Surrogate-model predictions (not calculations)

When calcium hopping between interstitial positions in As1 Ca1 Cu1 in P6_3/mmc (ion charge: 1, path: the easiest) is calculated with ML-r2SCAN+rVV10 on a learned potential's paths, the migration energy barrier is 0.9 eV.

When vanadium hopping between interstitial positions in Cu1 S4 V2 in F-43m (path: the easiest) is calculated with ML-r2SCAN on a learned potential's paths, the migration energy barrier is 0.8 eV.

We ran ML-HSE06 on a learned potential's paths on zinc vacancy diffusion in O7 P2 Zn2 in C2/c (ion charge: 2, path: the easiest) and found that its migration energy barrier is 0.9 eV.

We ran ML-r2SCAN+rVV10 on a learned potential's paths on tellurium hopping between interstitial positions in Be1 Mg1 Te2 in P-4m2 (path: the easiest) and found that its migration energy barrier is 0.2 eV.

When calcium vacancy diffusion in As1 Ca1 P1 in C2 (ion charge: 2, path: the easiest) is calculated with ML-HSE06 on a learned potential's paths, the migration energy barrier is 1.0 eV.

When La migration by the interstitial mechanism in La4Hf3O12 in R-3 (charge: 2, path: the easiest) is calculated with ML-r2SCAN on a learned potential's paths, the migration energy barrier is 1.6 eV.

We ran ML-r2SCAN on a learned potential's paths on Al migration by the interstitial mechanism in Ta2AlN in P63/mmc (path: the easiest) and found that its migration energy barrier is 0.2 eV.

We ran ML-r2SCAN on a learned potential's paths on Gd migration by the vacancy mechanism in Ba3Gd2IrO9 in P-3m1 (charge: 2, path: the easiest) and found that its migration energy barrier is 2.7 eV.

When silicon vacancy diffusion in Mn1 Si2 in I4/mmm (path: the easiest) is calculated with ML-r2SCAN on a learned potential's paths, the migration energy barrier is 0.5 eV.

When strontium hopping between interstitial positions in Bi1 N1 Sr3 in Pm-3m (ion charge: 2, path: the easiest) is calculated with ML-HSE06 on a learned potential's paths, the migration energy barrier is 0.3 eV.

We ran ML-r2SCAN on a learned potential's paths on O migration by the interstitial mechanism in Lu21U4Tl3O48 in C2/m (path: the easiest) and found that its migration energy barrier is 1.4 eV.

When lead vacancy diffusion in Pb4 Ta1 Ti3 in Pm-3m (path: the easiest) is calculated with ML-r2SCAN on a learned potential's paths, the migration energy barrier is 0.7 eV.